| Compound | Symmetry | System | Functional | Work function φ [eV] |
|---|---|---|---|---|
| Ta$_{2}$V$_{2}$C$_{3}$ (tantalum vanadium carbide) | R-3m, no. 166 | (10-17) face | ML-DFT-r2SCAN | 4.03 |
| LaNi$_{4}$As$_{2}$ (lanthanum nickel arsenide) | P4$_{2}$/mnm, no. 136 | (201) face | ML-DFT-r2SCAN | 3.69 |
| Zr-Ti compound ZrTi | Cmcm, no. 63 | (130) face | ML-DFT-r2SCAN | 3.60 |
| Y-Zr-Nb-Zn compound YZrNbZn | P1, no. 1 | (20-1) face | ML-DFT-r2SCAN | 3.37 |
| Mo-Re-La compound MoReLa | Fmmm, no. 69 | (130) face | ML-DFT-r2SCAN | 3.13 |
| Rh5Sn2Ge | Pbam | (120) surface | ML-DFT-r2SCAN | 4.64 |
| Cr$_{12}$In$_{6}$Fe$_{2}$PdSe$_{3}$ | Cm, no. 8 | (010) face | ML-DFT-r2SCAN | 4.30 |
| Ge$_{2}$InGa | P4/mmm, no. 123 | (102) face | ML-DFT-r2SCAN | 4.28 |
| Cu$_{13}$Te$_{2}$ (copper telluride) | P-1, no. 2 | (221) face | ML-DFT-r2SCAN | 4.50 |
| ZnPd | Pm-3m | (310) surface | ML-DFT-r2SCAN | 4.34 |
| PtCrRhO$_{6}$ (platinum chromium rhodium oxide) | P-31c, no. 163 | (10-10) face | ML-DFT-r2SCAN | 6.14 |
| TaFe2Ru | Pmmm | (001) surface | ML-DFT-PBEsol | 4.74 |